Properties predicted by machine learning for real and hypothetical materials (not calculations)

[ML-r2SCAN with HSE06's shift] amorphous Ag22Ge67S11 (remark: a learned potential made the glass; this method failed a lab check): estimated Tauc optical gap = 0.28 eV
[ML-r2SCAN with HSE06's shift] In8Ge17Se75 glass (remark: a learned potential made the glass; this method failed a lab check): estimated Tauc optical gap = 1.60 eV
[ML-r2SCAN with HSE06's shift] 53.8ZrO2·17La2O3·29.2SiO2 glass (remark: a learned potential made the glass; this method failed a lab check): estimated Tauc optical gap = 5.45 eV
[ML-r2SCAN with HSE06's shift] 33.6Ta2O5·19.1Y2O3·30.5SiO2·16.8TiO2 glass (remark: a learned potential made the glass; this method failed a lab check): estimated Tauc optical gap = 4.59 eV
[ML-r2SCAN with HSE06's shift] amorphous Si24Al13.5O51.3N11.3 (remark: a learned potential made the glass; this method failed a lab check): estimated Tauc optical gap = 5.84 eV
[ML-r2SCAN with HSE06's shift] Ga22In18Se60 glass (remark: a learned potential made the glass; this method failed a lab check): estimated Tauc optical gap = 1.53 eV
[ML-r2SCAN with HSE06's shift] Ge4Se96 glass (remark: a learned potential made the glass; this method failed a lab check): estimated Tauc optical gap = 1.51 eV
[ML-r2SCAN with HSE06's shift] 78.6B2O3·21.4SrO glass (remark: a learned potential made the glass; this method failed a lab check): estimated Tauc optical gap = 7.30 eV
[ML-r2SCAN with HSE06's shift] amorphous Ti60B31Mg9 oxynitride with 6% N (remark: a learned potential made the glass; this method failed a lab check): estimated Tauc optical gap = 3.90 eV
[ML-r2SCAN with HSE06's shift] 96HfO2·4MgO glass (remark: a learned potential made the glass; this method failed a lab check): estimated Tauc optical gap = 5.48 eV
[ML-r2SCAN with HSE06's shift] Al0.65Si0.35O1.391N0.19 glass (remark: a learned potential made the glass; this method failed a lab check): estimated Tauc optical gap = 5.64 eV
[ML-r2SCAN with HSE06's shift] Hf0.86Mg0.14O1.218N0.428 glass (remark: a learned potential made the glass; this method failed a lab check): estimated Tauc optical gap = 3.81 eV